Predictions of a model fitted to DFT for real and hypothetical materials

monoclinic HfFe$_4$O(301) surface (C2/c) / ML-r²SCAN+rVV10 / work function 4.0 eV
orthorhombic Sr$_4$Cu$_3$Ag(100) surface (Pmm2) / ML-r2SCAN meta-GGA / work function 2.5 eV